Q: What does ML-r²SCAN give for Y3CrS6 (Pnnm, orthorhombic) (remark: without LO-TO splitting)?
A: The highest optical phonon frequency at Γ is 392 1/cm.

Q: What does ML-HSE06 give for Ga3CrO6(112) surface (P-4m2, tetragonal) (from the bulk band edges)?
A: The valence band maximum below the vacuum level is 7.6 eV.